Predictions of a model fitted to DFT:

compound  symmetry  functional  formation energy from the elements [eV/atom]
BaCuCO$_3$F$_2$  P6$_3$/m  ML-r2SCAN  -2.34